Machine-learning estimates, not calculations

According to ML-predicted HSE06, P on O's site next to Sc on Hf's site in monoclinic HfO2 in P21/c has a binding energy (positive if they attract) (Fermi level at the conduction band's bottom) of -0.16 eV.